Machine-learning estimates, not calculations

## Au(111) with a HfSi₂(021) overlayer
ML-predicted r2SCAN+rVV10 results
work of separation: 2.4 J/m²

## Fm-3m Pd(110) on Fd-3m ZnGa2O4(110)
ML-predicted r2SCAN+rVV10 results
remark: this method failed a lab check: work of separation
work of separation: 1.5 J/m²

## NbP(103) with a TaB₂(10-12) overlayer
ML-predicted r2SCAN+rVV10 results
work of separation: 2.9 J/m²

## rhombohedral BaTiO₃(11-20) with an AlAs(110) overlayer
ML-predicted r2SCAN+rVV10 results
work of separation: 1.7 J/m²

## Cu₃NbSe₄(100) with a V₃Sn(100) overlayer
ML-predicted r2SCAN+rVV10 results
remark: this method failed a lab check: work of separation
work of separation: 1.5 J/m²

## Fm-3m TaN(100) on P42/mmc PtS(101)
ML-predicted r2SCAN+rVV10 results
remark: this method failed a lab check: work of separation
work of separation: 2.2 J/m²

## Ru₇B₃(10-10) with a Dy(10-10) overlayer
ML-predicted r2SCAN+rVV10 results
work of separation: 4.4 J/m²

## Im-3m Mo(100) on Cmce BaB2Se6(001)
ML-predicted r2SCAN+rVV10 results
remark: this method failed a lab check: work of separation
work of separation: 2.8 J/m²

## ZrSiS(001) with a TiSe(10-10) overlayer
ML-predicted r2SCAN+rVV10 results
work of separation: 1.1 J/m²

## TaIr₃(111) with a ZrRu(111) overlayer
ML-predicted r2SCAN+rVV10 results
work of separation: 4.6 J/m²

## Cs₂Se₃(110) with a ZrGe(001) overlayer
ML-predicted r2SCAN+rVV10 results
remark: this method failed a lab check: work of separation
work of separation: 1.2 J/m²

## Ca₂SnO₄(010) with an Ag₂BaS₂(0001) overlayer
ML-predicted r2SCAN+rVV10 results
work of separation: 1 J/m²

## interface between CuPd(110) and WSi₂(101)
ML-predicted r2SCAN+rVV10 results
remark: this method has passed no lab check, and failed one on pairs that react
work of separation: 3.9 J/m²

## Fm-3m HfN(100) on R-3 ZnPtF6(12-32)
ML-predicted r2SCAN+rVV10 results
remark: this method failed a lab check: work of separation
work of separation: 4.1 J/m²

## P4/nmm BaZrN2(001) on I4/mmm BaO2(001)
ML-predicted r2SCAN+rVV10 results
work of separation: 0.8 J/m²

## Ga(100) with a Li(110) overlayer
ML-predicted r2SCAN+rVV10 results
work of separation: 1.8 J/m²

## trigonal GeO₂(01-11) with a Mo₃Ge(110) overlayer
ML-predicted r2SCAN+rVV10 results
remark: this method failed a lab check: work of separation
work of separation: 3.1 J/m²

## SrSn(111) with an YSi(001) overlayer
ML-predicted r2SCAN+rVV10 results
work of separation: 1.1 J/m²

## Fm-3m YSb(100) on Cmcm Pd3Te2(010)
ML-predicted r2SCAN+rVV10 results
work of separation: 1.4 J/m²

## Sc₂O₃(100) with a CoPt(001) overlayer
ML-predicted r2SCAN+rVV10 results
remark: this method failed a lab check: work of separation
work of separation: 1.4 J/m²

## NbRuSb(110) with a Mo₂N(001) overlayer
ML-predicted r2SCAN+rVV10 results
remark: this method failed a lab check: work of separation
work of separation: 3 J/m²

## NbGe₂(0001) with a NiSi₂(111) overlayer
ML-predicted r2SCAN+rVV10 results
work of separation: 2.4 J/m²

## BaPd(111) with a CoPt(100) overlayer
ML-predicted r2SCAN+rVV10 results
work of separation: 2.6 J/m²

## C2/m NbAs2(20-1) on Pm-3m Ti3AlN(100)
ML-predicted r2SCAN+rVV10 results
work of separation: 2.7 J/m²